| formula | space group | functional | remark | predicted E$_{gap}$ [eV] |
|---|---|---|---|---|
| AcN$_{3}$W | Pca2$_{1}$, no. 29 | ML-HSE06 | - | 1.70 |
| As$_{2}$O$_{7}$SrZn | P2$_{1}$/c, no. 14 | ML-HSE06 | - | 5.05 |
| La$_{3}$LiSe$_{7}$Sn | Cm, no. 8 | ML-HSE06 | - | 2.27 |
| MnGe17Te18S18 | C2 | ML-HSE06+D3 | - | 0.67 |
| Ag$_{2}$O$_{11}$Pa$_{4}$ | C2/c, no. 15 | ML-HSE06 | - | 3.80 |
| Sb3CrO7 | C2221 | ML-HSE06 | - | 0.24 |
| elpasolite CrF$_{6}$K$_{2}$Na | - | ML-HSE06 | - | 5.86 |
| Br$_{9}$Cs$_{3}$Np$_{2}$ | R$\bar{3}$c, no. 167 | ML-HSE06 | - | 3.49 |
| Ce$_{3}$CuS$_{7}$Sn | P6$_{3}$, no. 173 | ML-HSE06 | - | 2.87 |
| Cu$_{3}$Nd$_{3}$Sb$_{4}$ | R$\bar{3}$m, no. 166 | ML-HSE06 | 4f levels left out | 0.00 |
| AgCl$_{6}$ErRb$_{2}$ | Fm$\bar{3}$m, no. 225 | ML-HSE06 | 4f levels left out | 5.17 |
| Ba$_{7}$Ca$_{2}$Mn$_{3}$O$_{20}$S$_{2}$ | C2/m, no. 12 | ML-HSE06 | - | 2.68 |